Task: estimate the ML-r²SCAN shifted to the HSE06 gap result for Be2GeON2 (P63mc).
Answer: birefringence at 589 nm 0.056

Q: What does ML-r²SCAN shifted to the HSE06 gap with spin–orbit coupling give for AsCd<sub>4</sub>O<sub>10</sub>B<sub>3</sub> (Cm)?
A: The birefringence at 589 nm is 0.070.

Q: What does ML-r²SCAN+U shifted to the HSE06 gap give for Mn2CuF3 (Cmcm)?
A: The birefringence at 589 nm is 0.233.

Q: What does ML-r²SCAN shifted to the HSE06 gap give for Cr<sub>2</sub>SnSb<sub>2</sub>O<sub>7</sub> (R32)?
A: The birefringence at 589 nm is 0.122.

Q: What does ML-r²SCAN+rVV10 shifted to the HSE06 gap give for NpO<sub>5</sub>Se (P2<sub>1</sub>/m)?
A: The birefringence at 589 nm is 0.146.

Q: What does ML-r²SCAN shifted to the HSE06 gap give for Hg2AgTaO6 (C2/m)?
A: The birefringence at 589 nm is 1.48.

Task: estimate the ML-r²SCAN shifted to the HSE06 gap result for TiAl<sub>2</sub>Li<sub>2</sub>Si<sub>3</sub>O<sub>12</sub> (P6<sub>3</sub>mc).
Answer: birefringence at 589 nm 0.027

Q: What does ML-r²SCAN shifted to the HSE06 gap give for the francium rhodium iridium oxide FrRhIrO<sub>6</sub> (C2/c)?
A: The birefringence at 589 nm is 1.24.

Q: What does ML-r²SCAN+U shifted to the HSE06 gap give for the neodymium cadmium titanium oxide Nd<sub>2</sub>CdTiO<sub>6</sub> (P2<sub>1</sub>/c)?
A: The birefringence at 589 nm is 0.046.

Task: estimate the ML-r²SCAN+U shifted to the HSE06 gap result for Co<sub>2</sub>Cr<sub>3</sub>WP<sub>6</sub>O<sub>24</sub> (P1).
Answer: birefringence at 589 nm 0.068

Task: estimate the ML-r²SCAN+U shifted to the HSE06 gap result for SnMnLaCaO<sub>6</sub> (P1).
Answer: birefringence at 589 nm 0.120

Task: estimate the ML-r²SCAN shifted to the HSE06 gap result for NbFr<sub>2</sub>OF<sub>5</sub> (I4mm).
Answer: birefringence at 589 nm 0.094

Task: estimate the ML-r²SCAN+rVV10 shifted to the HSE06 gap result for LiNO2·H2O (P21/c).
Answer: birefringence at 589 nm 0.29

Q: What does ML-r²SCAN shifted to the HSE06 gap give for the erbium aluminum gold oxide ErAlAu<sub>2</sub>O<sub>4</sub> (P-62m)?
A: The birefringence at 589 nm is 0.52.

Task: estimate the ML-r²SCAN+rVV10 shifted to the HSE06 gap result for LaHI<sub>2</sub> (P6<sub>3</sub>cm).
Answer: birefringence at 589 nm 0.038

Task: estimate the ML-r²SCAN shifted to the HSE06 gap result for KBrTeO<sub>6</sub> (P312).
Answer: birefringence at 589 nm 0.186